Machine-learning estimates for materials that may not exist (not calculations):

Formula, Method, Electron Schottky barrier [eV]
cobalt(0001) on barium oxide (001), ML-r2SCAN+rVV10 with HSE06 band edges, 1.3
rhenium(0001) on Zr-terminated strontium zirconate (101), ML-r2SCAN+rVV10 with HSE06 band edges, 2.0